tetragonal CoGa12Zn3Mg2 (No. 81) / ML-r2SCAN meta-GGA / interband ε2 (1.25 eV) 66
orthorhombic AsRuNi (No. 63) / ML-r2SCAN meta-GGA / interband ε2 (1.25 eV) 32.0
monoclinic Ti4ONF2 (No. 11) / ML-r2SCAN meta-GGA / interband ε2 (1.25 eV) 22.9
monoclinic LuSi3AgAu (No. 10) / ML-r2SCAN meta-GGA / interband ε2 (1.25 eV) 22.8
orthorhombic InBa2Si (No. 38) / ML-r2SCAN meta-GGA / interband ε2 (1.25 eV) 14.0
Sc3B2Ga4 (C2/m) / ML-r2SCAN meta-GGA / interband ε2 (1.25 eV) 19.6
trigonal Fe10Zn3Al2 (No. 156) / ML-r2SCAN meta-GGA / interband ε2 (1.25 eV) 23.5
MnCuSb (Cmce) / ML-r2SCAN meta-GGA / interband ε2 (1.25 eV) 33.0
monoclinic Au3Pt2Y2 (No. 12) / ML-r2SCAN meta-GGA / interband ε2 (1.25 eV) 24.8
rhombohedral Ga10ZnMgAs2 (No. 166) / ML-r2SCAN meta-GGA / interband ε2 (1.25 eV) 56.0
cubic Ni3Co2P3 (No. 223) / ML-r2SCAN meta-GGA / interband ε2 (1.25 eV) 25.7
Y2Fe3Pd15 (Cccm) / ML-r2SCAN meta-GGA / interband ε2 (1.25 eV) 35.5
hexagonal Al3Pd2Ba5Ge (No. 187) / ML-r2SCAN meta-GGA / interband ε2 (1.25 eV) 22.0
rhombohedral Rh3Ti2Si2 (No. 160) / ML-r2SCAN meta-GGA / interband ε2 (1.25 eV) 14.6
Mg8In2Hf (C2/m) / ML-r2SCAN meta-GGA / interband ε2 (1.25 eV) 51.1
orthorhombic Ru2Co (No. 62) / ML-r2SCAN meta-GGA / interband ε2 (1.25 eV) 71
orthorhombic In9Pt2La3 (No. 71) / ML-r2SCAN meta-GGA / interband ε2 (1.25 eV) 32.2
hexagonal Ni2CaGe (No. 194) / ML-r2SCAN meta-GGA / interband ε2 (1.25 eV) 8.5
Ca2RuBi2 (C2/m) / ML-r2SCAN meta-GGA / interband ε2 (1.25 eV) 17.5
Ti2Zn15Co3Ir4 (P3m1) / ML-r2SCAN meta-GGA / interband ε2 (1.25 eV) 37.7
orthorhombic InPdLa (No. 62) / ML-r2SCAN meta-GGA / interband ε2 (1.25 eV) 31.7
rhombohedral SnCdAs2 (No. 160) / ML-r²SCAN+rVV10 / interband ε2 (1.25 eV) 5.95
tetragonal Cd3Sc3Sr2Ba (No. 123) / ML-r2SCAN meta-GGA / interband ε2 (1.25 eV) 22.0
monoclinic SnMg2Ag3S6 (No. 12) / ML-r2SCAN meta-GGA / interband ε2 (1.25 eV) 2.63